# A fitted model's guesses for real and hypothetical materials (not first-principles results)

Formula & Symmetry & System & Functional & Remark & Result \\
\hline
tetragonal ZnPd$_{2}$Au & P4/mmm, #123 & (001) surface plane & ML-r2SCAN & - & adsorption energy of CO calculated with the r²SCAN functional -1.39 eV \\
monoclinic Y$_{4}$Zr$_{2}$InTe$_{4}$O$_{3}$ & Cm, #8 & - & ML-r2SCAN & - & ħω_p 1.98 eV \\
monoclinic MnTa$_{2}$Te$_{4}$ & C2/m, #12 & - & ML-HSE06 & - & predicted energy gap 0.00 eV \\
amorphous Zn$_{0.03}$Te$_{0.41}$S$_{0.56}$ & - & - & ML-r2SCAN with HSE06's shift & a learned potential made the glass; this method failed a lab check & predicted Tauc bandgap E$_{g}$ 0.82 eV \\
Ca2NiNbN2 & P42/mnm & - & ML-HSE06 & - & predicted energy gap 0.00 eV \\
Ge/a-Nb$_{0.6}$Sc$_{0.4}$O$_{1.8}$N$_{0.2}$ interface & - & - & ML-r2SCAN with hybrid band edges & a learned potential made the glass; this method failed a lab check & CBO (Nb$_{0.6}$Sc$_{0.4}$O$_{1.8}$N$_{0.2}$ relative to Ge) 1.27 eV \\
amorphous Pb40Nb31Hf22Bi7 oxide & - & - & ML-r2SCAN+rVV10 & a learned potential made the glass & density 7.31 g/cm³ \\
tetragonal BaHf$_{7}$SnAs$_{2}$O$_{22}$ & P$\bar{4}$, #81 & T = 300 K & ML-r2SCAN & - & monoisotopic lattice thermal conductivity 3.6 W/m·K \\
BaIr4Al8Ge & P4mm & - & ML-r2SCAN & - & shear modulus G 53 GPa \\
triclinic Ti$_{3}$SnO$_{8}$ & P1, #1 & - & ML-HSE06 & - & high-frequency dielectric constant ε$_{∞}$ 5.29 \\
orthorhombic SrLi$_{3}$AlCuN$_{3}$ & Imma, #74 & - & ML-r2SCAN & - & effective mass of electrons 0.57 m₀ \\
1L-WSe$_{2}$/a-Pm$_{0.5}$Si$_{0.5}$O$_{1.07}$N$_{0.46}$ interface & - & - & ML-r2SCAN with hybrid band edges & a learned potential made the glass; this method failed a lab check; 4f levels left out & CBO (Pm$_{0.5}$Si$_{0.5}$O$_{1.07}$N$_{0.46}$ relative to WSe$_{2}$) 2.20 eV \\